{"compound": "LiMg3Ga8", "space_group": "P3m1", "method": "ML-r2SCAN meta-GGA", "formation energy [eV atom⁻¹]": -0.1}
{"compound": "InGaP2(001)/dicobalt silicide interface", "method": "ML-r2SCAN meta-GGA", "interface energy E_int [J m⁻²]": 1.2}
{"compound": "LaRh2In5", "space_group": "Immm", "method": "ML-r2SCAN meta-GGA", "predicted energy gap [eV]": 0.0}
{"compound": "Fe6Co5Ir", "space_group": "Immm", "system": "neutral Fe vacancy, Fe-rich limit", "method": "ML-r2SCAN meta-GGA", "formation energy E_f [eV]": 1.9}
{"compound": "Au3Zn4F12", "space_group": "Im-3", "method": "ML-r2SCAN meta-GGA", "remark": "without LO-TO splitting", "highest Γ-point phonon frequency [1/cm]": 475}
{"compound": "In0.5625Ga0.4375As/In0.25Al0.625Ga0.125As0.375Sb0.625 (substrate: InP(001))", "method": "ML-HSE06 + SOC", "remark": "this method failed a lab check", "Ec(second layer) - Ec(first layer) [eV]": 1.0}
{"compound": "PtZr on amorphous HfSiO4", "method": "ML-r2SCAN meta-GGA", "remark": "a learned potential made the glass", "unrelaxed interfacial separation energy per unit area [J m⁻²]": 2.1}
{"compound": "crystalline Cu3W on amorphous SiO2", "method": "ML-r2SCAN meta-GGA", "remark": "a learned potential made the glass; this method failed a lab check", "effective work function (EWF) [eV]": 4.2}
{"compound": "beryllium telluride (110)/Mo3Ge interface", "method": "ML-r2SCAN meta-GGA", "interface energy E_int [J m⁻²]": 1.7}
{"compound": "Sr3Rh2Zn3", "space_group": "Cmcm", "method": "ML-r2SCAN meta-GGA", "plasma frequency ωp [eV]": 2.8}
{"compound": "GeSiTe3", "space_group": "P-31m", "method": "ML-r2SCAN+rVV10", "predicted energy gap [eV]": 0.0}
{"compound": "NdAs3Ru4O14", "space_group": "R-3m", "method": "ML-r2SCAN meta-GGA", "modulus of elasticity in shear [GPa]": 92}